Rough figures, taken from calculations and perturbed at random

crystal, case, method, remark, binding energy (positive if they attract) (S_O(-1) + Ta_Hf(-1) → S_O–Ta_Hf(-2)) [eV]
monoclinic HfO2, complex of S in place of one O atom and substitutional Ta on the Hf sublattice, approximate HSE06, some electrons of S_O–Ta_Hf(-2) may be the host's own; a level of S_O–Ta_Hf may be missing, 0.25